About these data: all values are estimated by a machine-learned model of the named method and are neither calculated nor measured. Some random noise has been added.

For an interface holding 10.2 atoms/nm² of F between Ag(111) and W$_2$C(111) (ζ-Fe2N type) (remark: this method has passed no lab check, and failed one on pairs that react), the work of separation at the estimated r2SCAN+rVV10 level of theory is 0.74 J/m².
The table lists the estimated r2SCAN segregation energy (negative when the best interface site is more stable than a site inside the semiconductor) for interstitial N at the interface of Ge(111) with an overlayer of Mo (remark: an idealized interface) as about -2.4 eV.
The value we adopt for the estimated HSE06 binding energy E_b (energy cost of separating the pair) for neutral defects of a P_Zn-Bi_O pair in wurtzite ZnO is 1.91 eV.
For RuO$_2$(101) (rutile type) covered first with 4.1e14 atoms/cm² of H and then with Ir(111) (remark: this method has passed no lab check, and failed one on pairs that react), estimated r2SCAN+rVV10 gives the relaxed film-substrate work of separation as 2.0 J/m².
Density functional theory with estimated r2SCAN puts the relaxed adhesion energy (work per area to split the interface, minimized over which surface keeps the impurity) for Ag(001) bonded to WO$_2$(111) (tugarinovite type) with 11.9 atoms of Cr per square nanometre in between (remark: not checked against measurements) at about 1.96 J/m².
